Read every value below as a machine-learned estimate of what the stated method would give, not as a calculation or measurement. Some random noise has been added.

For zinc-blende GaSb with Cl at an interstitial site sitting right next to Zr at a site normally held by Ga (remark: all defects neutral), the binding energy at the estimated HSE06 level of theory is 2.1 eV.
The short answer is that the estimated HSE06 binding energy (energy released when two neutral defects form a neutral pair) for C occupying one Zn site adjacent to an extra Au atom between lattice sites in ZnSe (F-43m) is 2.35 eV.
For reference, the estimated HSE06 binding energy (neutral pair relative to its separate neutral parts, positive if bound) for zircon, ZrSiO4 with one Ni atom in place of a host Zr atom sitting right next to interstitial Fe is 6.34 eV.
What does estimated HSE06 give for the pair stabilization energy (energy saved by combining two neutral defects into a neutral complex) of Zn at a site normally held by In adjacent to the vanadium interstitial in zinc-blende InP? about 1.77 eV.
If estimated HSE06 is used for a single Ni atom replacing Zn next to the Y_Zn substitutional defect in ZnTe (F-43m), the resulting neutral binding energy (referenced to the two isolated neutral defects, positive if pairing is favoured) is 0.64 eV.
Property: neutral-state binding energy; system: S substituting for O directly beside the O monovacancy in TiO2 (P42/mnm); estimated HSE06 value: 0.8 eV.
We consider the 1NN complex of Sc at an interstitial site with an empty In lattice site in InP (remark: all defects neutral), for which the estimated HSE06 defect-pair binding energy is 4.7 eV.
Applied to the centre in 4H-SiC resulting from the capture of an interstitial Ni atom by the C monovacancy, estimated HSE06 gives the pair stabilization energy (energy saved by combining two neutral defects into a neutral complex) as about 4.3 eV.
We consider the W_Mo substitutional defect with an added N atom on top of the layer as its nearest neighbour in monolayer MoSe2, for which the estimated HSE06 binding energy (cost of moving the two defects far apart, all species neutral) is about 0.6 eV.
The table lists the estimated HSE06 complex binding energy (sum of the two neutral formation energies minus that of the neutral pair) for an extra Zr atom between lattice sites and Te substituting for O on neighbouring sites in BeO as about -1.2 eV.
